Estimates, from a fitted model

For each compound: ML-estimated energy gap [electronvolts]; ML-estimated Youngs modulus [gigapascals]
Al0.23In0.02Ga0.7275Fe0.0225N = 3.17 267
Al2Ta2PdSe9 = 0.92 48.6
Co2H6S3O15 = 3.58 60
Br0.12Cl1.88 = 3.07 10.3
ZnTl2SnO4 = 2.62 59
Sr3Nd3(Pb3O7)2 = 2.67 98
ZrSeO = 2.30 133
Cd2In0.1Al0.9GaS5 = 3.21 57
Si0.99Sn0.01O2 = 8.27 90
Cu5Ge2S7 = 1.33 83
MgF4C2 = 6.24 50.0
Br5Ce2 = 2.27 30.6
Al0.34Ga0.92La0.6In0.14O3 = 4.71 147
V7O12.35C0.65 = 0.54 193
Ga0.62Sb1.38Te0.15 = 0.56 66
RbSnAuS3 = 2.36 23.6